Task: estimate the ML-r²SCAN+rVV10 with HSE06 band edges result for CuPd(110) on a rock salt-type LiF(001) substrate.
Answer: n-type barrier height 6.39 eV

Task: estimate the ML-RPBE result for the (001) surface of HfTiN (P4/nmm).
Answer: RPBE adsorption energy of COOH -1.66 eV

Task: estimate the ML-r²SCAN+rVV10 result for C₄H₄N₆S₄Mg (P2₁2₁2₁).
Answer: CBM effective mass 6.0 m₀

Q: What does ML-r²SCAN with HSE06 band edges give for As vacancy in Zn2SnGeAs4 (I-4) (remark: further charges may be stable)?
A: The (+1/0) charge transition level above the VBM is 0.30 eV.

Task: estimate the ML-HSE06 with spin-orbit coupling where it matters, averaged at 300 K, over all directions result for Be₄Zn₂Sn₃Ge₃Sb₁₂ (I4̄).
Answer: avg. m_h* at the HSE06 level 0.225 m₀

Task: estimate the ML-r2SCAN meta-GGA result for Li2Bi (P4/nmm).
Answer: estimated band-gap energy 0.00 eV

Task: estimate the ML-HSE06 hybrid DFT result for MgV(GeO₄)₂ (C2/m).
Answer: estimated band-gap energy 1.24 eV

Q: What does ML-r2SCAN meta-GGA give for Cs3K(SeO3)2 (P1)?
A: The CBM effective mass is 2.26 m₀.

Q: What does ML-r²SCAN+rVV10 with HSE06 band edges give for Fm3̄m CaF₂(110) with an I4₁md NbP(101) overlayer (remark: this method failed a lab check)?
A: The n-type barrier height is 3.34 eV.

Q: What does ML-r²SCAN+rVV10 give for glassy (Si₀.₇₇Ti₀.₁₅Hf₀.₀₈)O₂ (remark: a learned potential made the glass)?
A: The elastic modulus (E) is 66 GPa.

Q: What does ML-r2SCAN meta-GGA give for Ba2PdO4 (P21/c) (remark: without LO-TO splitting)?
A: The highest optical phonon frequency at Γ is 635 cm-1.

Task: estimate the ML-r2SCAN meta-GGA result for Ta₉O₂₁(AsO₄) (I4̄).
Answer: high-frequency dielectric constant 4.63

Q: What does ML-r²SCAN+rVV10 give for IrSe₂ in bilayer form (remark: this method failed a lab check)?
A: The work of adhesion is 0.612 J/m².

Q: What does ML-r2SCAN meta-GGA give for the Mn₃Ru₅O₁₇(100) surface (Cmce)?
A: The E_vac − E_F is 6.51 eV.

Q: What does ML-r2SCAN meta-GGA give for the ErSbO₄(010) surface (P2/c) (remark: 4f levels left out)?
A: The ionization energy is 7.95 eV.

Task: estimate the ML-r2SCAN meta-GGA result for the (100) surface of Lu11Al20IrO48 (F222).
Answer: surface energy σ 1.83 J/m²

Task: estimate the ML-r²SCAN+rVV10 with HSE06 band edges result for the Fd3̄m Gd₂Sn₂O₇(110)/P4₂/m La₂Pd₂O₅(110) interface (remark: 4f levels left out).
Answer: barrier height for holes going from Gd₂Sn₂O₇ to La₂Pd₂O₅ -1.60 eV

Q: What does ML-r2SCAN meta-GGA give for the (10-17) surface of Cs4RbH5 (R-3m)?
A: The ionization energy is 3.16 eV.

Task: estimate the ML-r2SCAN meta-GGA result for the Ag₂Mn₃Zn(112̄0) surface (P6₃/mmc).
Answer: E_vac − E_F 4.07 eV

Q: What does ML-r²SCAN+rVV10 give for glassy Si-Ta-O (cation ratio Si:Ta = 82:18) (remark: a learned potential made the glass)?
A: The elastic modulus (E) is 66 GPa.

Task: estimate the ML model of the study of a defect (r²SCAN+rVV10, against HSE06's band edges) result for a P interstitial defect in SiSeS (P2₁/c) (remark: further charges may be stable).
Answer: energy of formation of the defect with the Fermi energy at the gap centre, in the growth limit that favours it 1.83 eV

Task: estimate the ML-r2SCAN meta-GGA result for Tm3Mn7V14Ir8 (P3m1).
Answer: bulk modulus K 157 GPa

Task: estimate the ML-r²SCAN+rVV10 result for the RbSn(C₂O₄)F(010) surface (P2₁/c) (from the bulk band edges).
Answer: ionization energy 5.61 eV

Task: estimate the ML-r²SCAN with HSE06 band edges result for antisite Zn on the Hf sublattice in Ag₂ZnHfSe₄ (I4̄) (growth conditions most conducive to defect formation) (remark: further charges may be stable).
Answer: defect formation enthalpy with the Fermi energy at midgap 0.90 eV